| Formula | Method | Remark | Modulus of elasticity in tension [GPa] |
|---|---|---|---|
| amorphous Zr0.71Hf0.19Al0.1O1.95 | ML-r2SCAN+rVV10 | a learned potential made the glass | 143 |